Q: What does ML-r2SCAN meta-GGA give for Al2 Ir3 (space group P63/mmc)?
A: The bulk modulus is 248 GPa.

Task: estimate the ML-r2SCAN meta-GGA result for Ag2 Li1 O4 P1 (space group P-1).
Answer: bulk modulus 74 GPa